These notes report only estimates from a machine-learned model of what the named methods would give, not calculations or measurements. Some random noise has been added.

Property: binding energy; system: the Ti_i defect with the P_N substitutional defect as its nearest neighbour in wurtzite AlN (remark: all defects neutral); ML-predicted HSE06 value: 1.5 eV.
System: a film of In(101) on C40-type TaSi2(11-21) with H impurities at 8.7e14 cm⁻² at the interface (remark: this method has passed no lab check, and failed one on pairs that react); functional: ML-predicted r2SCAN+rVV10; relaxed work of separation: 1.0 J/m2.
What does ML-predicted r2SCAN give for the minimum segregation energy (interface minus semiconductor interior, at the most favourable site) of an interstitial C atom at the buried interface of V2B3 (relaxed from COD 1510956)-covered Si(001) (remark: an idealized interface)? -3.35 eV.
The ML-predicted HSE06 functional places the binding energy for a complex of interstitial Mn and interstitial N at nearest-neighbour separation in CeO2 (Fm-3m) (remark: all defects neutral) at 3.0 eV.
The ML-predicted HSE06 value of the pair stabilization energy (energy saved by combining two neutral defects into a neutral complex) for the nearest-neighbour configuration of one As atom in place of a host Mg atom and one Bi atom in place of a host Mg atom in MgO (Fm-3m) is about 1.2 eV.
Our ML-predicted r2SCAN+rVV10 estimate of the relaxed separation work (lower of the values for leaving the impurity on the film or on the substrate) for Cu(001) on valentinite-type Sb2O3(100) with 9.0 atoms of C per square nanometre between them (remark: this method failed a lab check: a work of adhesion's change between two substrates) is about 0.4 J/m2.
ML-predicted HSE06 predicts the interstitial detachment energy (cost of moving the added interstitial far from the cluster, all species neutral) for one Zn atom in an interstitial position attached to a complex of one vacancy and one As on adjoining lattice sites in Si to be 4.5 eV.
The entry for the Co interstitial at the boundary between Si(111) and a film of NiGe (MnP type) (remark: an idealized interface) records the ML-predicted r2SCAN interface segregation energy as -1.8 eV.
ML-predicted HSE06 defect-pair binding energy (all species neutral, positive for attraction) for InGaZnO4 (P2/m) containing the Ti-on-Ga substitution and Al at an interstitial site as nearest neighbours: -0.86 eV.
Property: relaxed adhesion energy (work per area to split the interface, minimized over which surface keeps the impurity); system: the Au(111)/B-type pentoxide-type Nb2O5(111) interface with Cl at 1 monolayer coverage (remark: not checked against measurements); ML-predicted r2SCAN value: 0.4 J/m2.
